Approximate values from a learned model for materials that may not exist (not calculations)

Within ML-HSE06+SOC, the AlAsSb (43.75% Sb)/In0.875Ga0.125As0.8125Sb0.1875 heterojunction on a (001) GaSb substrate (remark: this method failed a lab check) is found to have a hole barrier from the first layer into the second of -0.2 eV.

the InGaAs (43.75% In)/AlGaAs (87.5% Al) heterojunction on a (001) Al0.875Ga0.125As substrate was studied in ML-HSE06+SOC (remark: this method failed a lab check), where its hole barrier from the first layer into the second equals 0.7 eV.

GaP0.9375Sb0.0625/In0.1875Al0.8125As0.3125P0.6875 on GaAs(001) was studied in ML-HSE06+SOC (remark: this method failed a lab check), where its hole barrier from the first layer into the second equals 0.6 eV.

In0.5Ga0.5As/GaP on InP(110) was studied in ML-HSE06+SOC (remark: this method failed a lab check), where its hole barrier from the first layer into the second equals 0.1 eV.

the CdMgTe (62.5% Cd)/HgMgTe (6.25% Hg) heterojunction on a (001) CdTe substrate was studied in ML-HSE06+SOC (remark: this method failed a lab check), where its hole barrier from the first layer into the second equals 0.3 eV.

Zn0.9375Mg0.0625S/GaP0.9375Sb0.0625 on GaP(001) was studied in ML-HSE06+SOC (remark: this method failed a lab check), where its hole barrier from the first layer into the second equals -1.4 eV.

Within ML-HSE06+SOC, the AlGaAs (12.5% Al)/InGaP (68.75% In) heterojunction on a (001) AlP0.875Sb0.125 substrate (remark: this method failed a lab check) is found to have a hole barrier from the first layer into the second of 0.3 eV.

the InP/AlGaAs (6.25% Al) heterojunction on a (110) InP substrate was studied in ML-HSE06+SOC (remark: this method failed a lab check), where its hole barrier from the first layer into the second equals -0.5 eV.

AlAs0.625Sb0.375/In0.75Al0.25As on InP(001) was studied in ML-HSE06+SOC (remark: this method failed a lab check), where its hole barrier from the first layer into the second equals 0.0 eV.

the In0.0625Al0.625Ga0.3125As0.8125P0.1875/InP heterojunction on a (001) GaAs0.5Sb0.5 substrate was studied in ML-HSE06+SOC (remark: this method failed a lab check), where its hole barrier from the first layer into the second equals 0.2 eV.

the Si/Si0.4375Ge0.46875Sn0.09375 heterojunction on a (001) In0.25Ga0.75As substrate was studied in ML-HSE06+SOC (remark: this method failed a lab check), where its hole barrier from the first layer into the second equals -0.3 eV.

the InP/HgCdS (18.75% Hg) heterojunction on a (001) InP substrate was studied in ML-HSE06+SOC (remark: this method failed a lab check), where its hole barrier from the first layer into the second equals 0.7 eV.

the InAlAs (50% In)/Zn0.3125Cd0.125Mg0.5625S0.375Se0.625 heterojunction on a (110) InP substrate was studied in ML-HSE06+SOC (remark: this method failed a lab check), where its hole barrier from the first layer into the second equals 1.3 eV.

the ZnCdSe (18.75% Zn)/HgZnS (31.25% Hg) heterojunction on a (001) ZnSe substrate was studied in ML-HSE06+SOC (remark: this method failed a lab check), where its hole barrier from the first layer into the second equals 0.5 eV.

the InAs/GaAsSb (81.25% Sb) heterojunction on a (110) AlP0.3125Sb0.6875 substrate was studied in ML-HSE06+SOC (remark: this method failed a lab check), where its hole barrier from the first layer into the second equals -0.5 eV.

Within ML-HSE06+SOC, the AlAsP (37.5% P)/Al0.375Ga0.625As0.0625P0.9375 heterojunction on a (110) GaAs substrate (remark: this method failed a lab check) is found to have a hole barrier from the first layer into the second of -0.2 eV.